Estimated by a model fitted to DFT

Calculations on tetragonal BaO₂(001)/tetragonal ZnGa₂S₄(100) with ML-estimated r2SCAN+rVV10 yield an interface separation energy of 0.3 J m-2. With ML-estimated r2SCAN+rVV10, we obtain for hexagonal NiAs(101̄1)/trigonal ZrTe₂(0001) an interface separation energy of 0.9 J m-2. Calculations on fcc Pd(100)/L12 Ni₃Si(110) with ML-estimated r2SCAN+rVV10 yield an interface separation energy of 4.2 J m-2. Calculations on hexagonal Mn₅Ge₃(101̄0)/orthorhombic Nb₂C(100) with ML-estimated r2SCAN+rVV10 yield an interface separation energy of 3.1 J m-2. Calculations on rhombohedral MgB₉N(0001)/α-B₆O(0001) with ML-estimated r2SCAN+rVV10 yield an interface separation energy of 4.7 J m-2. With ML-estimated r2SCAN+rVV10, we obtain for Rh(111) on TiAl-ended Ti3AlC(001) (antiperovskite structure) (remark: this method has passed no lab check, and failed one on pairs that react) a work of interfacial separation per unit area of 4.8 J m-2. With ML-estimated r2SCAN+rVV10, we obtain for F-43m AgI(111)B on Imm2 SrSi6N8(010) an interface separation energy of 0.4 J m-2. With ML-estimated r2SCAN+rVV10, we obtain for hexagonal Tb(0001)/tetragonal Zr₃Te(101) an interface separation energy of 2.3 J m-2.